Output of a DFT surrogate for known or invented materials (not calculations).

[ML-r2SCAN+rVV10 with HSE06 band edges] Li2Ga2Se3S (C2), Se_Ga, at the allowed chemical potentials that minimize its formation energy (remark: further charges may be stable): defect formation energy with EF halfway between the VBM and CBM = 2.0 eV
[ML-r²SCAN] (001)-oriented SrSc2Al8C8 surface (P2/m): E_vac − E_VBM = 1.5 eV
[ML-r²SCAN] BaCa2(AsO4)2 (P21/c), neutral O vacancy, O-rich: formation energy = 2.5 eV
[ML-r²SCAN] SrSnPF (P4/nmm): effective mass of a hole (m*h) = 0.31 m_0
[ML-r²SCAN] (121)-oriented La6Sc15Sn3AsN5 surface (Pm): specific surface energy = 1.1 J/m^2
[ML-r2SCAN+rVV10] melt-quenched amorphous boron germanium zirconium oxide (Ge/(B+Ge+Zr) = 0.3, Zr/(B+Ge+Zr) = 0.22) (remark: a learned potential made the glass): Young's modulus E = 56 GPa
[ML-r²SCAN] fcc Al, single manganese impurity atom: solution energy E_sol (elemental solute reference) = -0.6 eV
[an ML model of the study of a defect (r2SCAN+rVV10, against HSE06's band edges)] ordered Cd0.5Zn0.5Te (I-42d), N_Te (remark: further charges may be stable): defect formation energy for a midgap Fermi level, minimized over the allowed atomic chemical potentials = 2.1 eV
[ML-r²SCAN] (010)-oriented Y2C3Sb surface (P21/c): electron work function = 3.4 eV
[ML-r2SCAN+rVV10] Tb3ZrSb4 (R3m): incompressibility = 74 GPa
[ML-r²SCAN] Ra2PuO4 (Pbam), (110) surface: E_vac − E_VBM = 2.1 eV
[ML-r2SCAN+rVV10] C2/c SnNb2O6(100) on Fm-3m CsF(110) (remark: this method failed a lab check): work per unit area to separate the interface into two free surfaces = 0.5 J/m^2
[ML-r2SCAN+rVV10 with HSE06 band edges] bismuth niobate (100) [Pnna]/tin dioxide (100) [P42/mnm] interface: valence band step from SnO2 to BiNbO4 = 0.5 eV
[ML-r²SCAN] Pd2Mg (Pnma), V_Mg⁰, Mg-rich growth conditions: formation energy = 3.0 eV
[ML-r²SCAN] Y4O4Se3 (Amm2): effective mass of a hole (m*h) = 0.5 m_0
[ML-HSE06] Ra2CdReO6 (Fm-3m): predicted band gap Eg = 1.2 eV